# Machine-learning estimates for real and hypothetical materials

With ML-DFT (r2SCAN), we obtain for TiMn₂Te₄ (Pnma, #62) (remark: without LO-TO splitting) a highest-frequency Γ mode without LO–TO splitting of 264 cm⁻¹.
Calculations on F on S's site in Co3InSnS2 (R-3m) with ML-r2SCAN with HSE06 band edges (remark: further charges may be stable) yield an ε(+/0) − E_v of 0.49 eV.
With ML-r2SCAN+rVV10 with HSE06 band edges, we obtain for TiN(001) on MgAl2O4(001) (spinel structure) a φ_Bn of 2.08 eV.
Calculations on Ge(AsO4)F (Pnma) with ML-DFT (r2SCAN) yield a static relative permittivity of 7.9.